# Learned estimates of DFT results for materials that may not exist (not simulated directly)

ML-r2SCAN predicts that the (20-1) surface of Ti3Ba2O8 (C2/m) (from the bulk band edges) has a VBM depth below vacuum of 5.18 eV.
ML-r2SCAN+rVV10 gives the LaSeCl (101) surface (P4/nmm) (from the bulk band edges) a VBM depth below vacuum of 6.21 eV.